{"formula": "Li₂CdSnS₄", "sg": "Pmn2₁, no. 31", "case": "N atom occupying a S lattice site", "xc": "ML-r2SCAN with HSE06 band edges", "remark": "further charges may be stable", "(0/-1) thermodynamic transition level above the valence band edge [eV]": 1.48}
{"formula": "Ca4Ga2Si2O11", "sg": "P21", "case": "Ca vacancy", "xc": "ML-HSE06", "remark": "further charges may be stable", "(0/-1) thermodynamic transition level above the valence band edge [eV]": 0.90}
{"formula": "Na₃Al₄AgSe₄SO₃", "sg": "Cc, no. 9", "case": "Al vacancy defect", "xc": "ML-r2SCAN+rVV10 with HSE06 band edges", "remark": "further charges may be stable", "(0/-1) thermodynamic transition level above the valence band edge [eV]": 1.15}
{"formula": "AgNO₂", "sg": "Imm2, no. 44", "case": "N vacancy defect", "xc": "ML-HSE06", "remark": "further charges may be stable", "(0/-1) thermodynamic transition level above the valence band edge [eV]": 1.42}
{"formula": "InAl₂P₃", "sg": "Cc, no. 9", "case": "Li atom occupying an Al lattice site", "xc": "ML-HSE06", "remark": "further charges may be stable", "(0/-1) thermodynamic transition level above the valence band edge [eV]": 0.41}
{"formula": "Cs₃AsTe₃", "sg": "P2₁3, no. 198", "case": "Pb atom occupying a Cs lattice site", "xc": "ML-HSE06", "remark": "further charges may be stable", "(0/-1) thermodynamic transition level above the valence band edge [eV]": 1.22}
{"formula": "ordered MgSe₀.₈S₀.₂", "sg": "Immm, no. 71", "case": "Li atom occupying a Mg lattice site", "xc": "ML-DD-RSH-CAM", "remark": "further charges may be stable", "(0/-1) thermodynamic transition level above the valence band edge [eV]": 0.11}
{"formula": "Li3SbS4", "sg": "Pmn21", "case": "Li vacancy", "xc": "ML-HSE06", "remark": "further charges may be stable", "(0/-1) thermodynamic transition level above the valence band edge [eV]": 0.99}
{"formula": "CsScP₂S₆", "sg": "C2, no. 5", "case": "Zn atom occupying a P lattice site", "xc": "ML-r2SCAN+rVV10 with HSE06 band edges", "remark": "further charges may be stable", "(0/-1) thermodynamic transition level above the valence band edge [eV]": 1.07}
{"formula": "ordered GaSb₀.₇₅As₀.₂₅", "sg": "P4̄3m, no. 215", "case": "Mg atom occupying a Ga lattice site", "xc": "ML-r2SCAN+rVV10 with HSE06 band edges", "remark": "further charges may be stable", "(0/-1) thermodynamic transition level above the valence band edge [eV]": 0.02}
{"formula": "MgIn2SnAs4", "sg": "I-42m", "case": "O on As's site", "xc": "ML-DD-RSH-CAM", "remark": "further charges may be stable", "(0/-1) thermodynamic transition level above the valence band edge [eV]": 0.83}
{"formula": "ZnBe₄S₅", "sg": "I4̄, no. 82", "case": "S vacancy defect", "xc": "ML-r2SCAN+rVV10 with HSE06 band edges", "remark": "further charges may be stable", "(0/-1) thermodynamic transition level above the valence band edge [eV]": 3.60}